compound  space group  case  theory  remark  result
LiRu₂P₄O₁₄  P1̄  -  ML-HSE06  -  predicted band gap 0.5 eV
(111) L21 AlAu₂Sc surface  -  -  ML-r2SCAN  -  work function 4.5 eV
ordered Sr₀.₂₅Ca₀.₇₅Ag₂  R3m  neutral strontium-site vacancy, Sr-rich  ML-r2SCAN  -  formation energy 1.8 eV
amorphous silicon phosphorus calcium yttrium oxide (Si₀.₅₇P₀.₁₇Ca₀.₁₅Y₀.₁₁O₁.₈₈)  -  -  ML-r2SCAN  a learned potential made the glass  static dielectric constant 6.3
Pd₃Cu₃Pt₂  Immm  -  ML-r2SCAN  -  formation energy -0.1 eV/atom
AlP₂H₃₄C₂₅O₆  P1̄  -  ML-r2SCAN+rVV10  -  formation energy -0.3 eV/atom
Sn₅Ag₃  P4/mmm  -  ML-r2SCAN  -  plasma frequency 7.5 eV
TlBiS₂(0001) (R3̄m)/HfO₂(100) (Pca2₁) interface  -  -  ML-r2SCAN+rVV10 with HSE06 band edges  -  valence offset (film less substrate) 4.1 eV
AlZnLa₂  P4/mmm  -  ML-r2SCAN  -  shear modulus 28 GPa
Au (gold)  Fm3̄m  dilute Re solute  ML-r2SCAN  -  heat of solution from its element 2.1 eV
(001) TaCuCa surface  P4₂/mmc  -  ML-r2SCAN  -  adsorption energy of O by r2SCAN -2.4 eV
C₁₃H₁₅NO₅S  P1̄  -  ML-r2SCAN  -  mean electron effective mass 8 m_e
Ti5B4S3  P-6m2  -  ML-r2SCAN  -  predicted band gap 0.0 eV
R-3c Al2O3(0001) on Pm-3m ZrRu(111)  -  -  ML-r2SCAN+rVV10  this method failed a lab check  work of separation 2.4 J/m²
PdCu₃(100) (Pm3̄m)/Te₂SO₇(010) (Pmn2₁) interface  -  -  ML-r2SCAN+rVV10 with HSE06 band edges  this method failed a lab check  electron barrier 0.6 eV
Pd₁₄GaZn₁₅Sc₃Sr  Cm  -  ML-r2SCAN  -  shear modulus 35 GPa